Formula & Symmetry & System & Method & E$_{surf}$ [J/m²] \\
\hline
(51$\bar{1}$) monoclinic Au$_2$Zn$_8$Zr surface & C2/m, #12 & - & ML-r2SCAN & 1.03 \\
Zr7B3 & R-3m & (01-12) surface & ML-r2SCAN & 1.90 \\